compound  symmetry  functional  result
tetragonal CuCrAlO4  I4/mmm  ML-r2SCAN and HSE06  optical permittivity ε_opt 4.46
K6YSi12PO31  P-1  ML-r²SCAN  optical permittivity ε_opt 2.36
olivine-type MgLiAsO4  -  ML-r²SCAN  optical permittivity ε_opt 2.85
Cu2RuO5  Imm2  ML-HSE  optical permittivity ε_opt 5.67
monoclinic SrSb2S4  C2/m  ML-HSE  optical permittivity ε_opt 6.64
Sr2GeIrO6  P21/c  ML-HSE  optical permittivity ε_opt 5.97
cubic perovskite NbKO3  -  ML-r²SCAN  optical permittivity ε_opt 5.59
monoclinic Ta2YLa2SbSe12  C2/c  ML-HSEsol  optical permittivity ε_opt 9.1
Li2CuFeO4  I-4m2  ML-HSE  optical permittivity ε_opt 7.01
trigonal PbHgS3  P-31m  ML-HSE  optical permittivity ε_opt 9.9
triclinic B18Pb3SO13  P-1  ML-HSE  optical permittivity ε_opt 3.95
orthorhombic PbSr2S3F2  Pnma  ML-HSE  optical permittivity ε_opt 4.82
Ba3TlCo2Te2S9O3  Fm-3m  ML-HSE  optical permittivity ε_opt 6.07
monoclinic P  C2/m  ML-r²SCAN  r2SCAN electronic dielectric constant 5.77
ZnAlBO4  Pnma  ML-r²SCAN  r2SCAN electronic dielectric constant 3.23
monoclinic PdAg2F4  P21/c  ML-r²SCAN  r2SCAN electronic dielectric constant 3.87
LiPbZrVO6  R3  ML-HSE  optical permittivity ε_opt 5.54
monoclinic Pr3Ge2S8Br  Cm  ML-r²SCAN  optical permittivity ε_opt 5.91
triclinic B3ScO6  P-1  ML-r²SCAN  optical permittivity ε_opt 2.97
rhombohedral Bi3Sc2Gd5Te9Se6  R-3m  ML-r²SCAN  r2SCAN electronic dielectric constant 10.3
KRbMnSe2  Ibam  ML-HSE  optical permittivity ε_opt 3.85
rhombohedral Sn2MnNiO6  R-3  ML-HSE  optical permittivity ε_opt 4.08
hexagonal Ca5NiO8  P63/m  ML-HSE  optical permittivity ε_opt 4.37
C12H12I2CdN2O2  P-1  ML-HSE  optical permittivity ε_opt 3.25
monoclinic TiGaZnN3  P21  ML-r²SCAN  r2SCAN electronic dielectric constant 6.54
KSb(SO4)2  P21/c  ML-HSE  optical permittivity ε_opt 2.70
rhombohedral Mo3ZnO7  R3  ML-r2SCANh  optical permittivity ε_opt 6.43
hexagonal CsAsP2O8  P63mc  ML-r²SCAN  optical permittivity ε_opt 2.72
HfV2BiS6  C2/m  ML-HSE06, on the structure from r2SCAN+U  optical permittivity ε_opt 10.2
monoclinic In4SbAs3S8Br2Cl6  C2/c  ML-r2SCAN+U and PBEsol+U  optical permittivity ε_opt 5.11
RbIBrN  Cmcm  ML-r2SCAN and r2SCAN+rVV10  optical permittivity ε_opt 3.84
monoclinic TiGa4O8  C2/m  ML-r2SCANh  optical permittivity ε_opt 3.92